Machine-learning estimates (not calculations):

Within ML-HSE, ScAgSn3Te3As2Se5 (No. 11) is found to have a birefringence of 0.794.
Within ML-r²SCAN shifted to the HSE06 gap, Ac4PoSeS2Br4 (No. 164) is found to have a direct absorption at 589 nm of 0.0 per μm.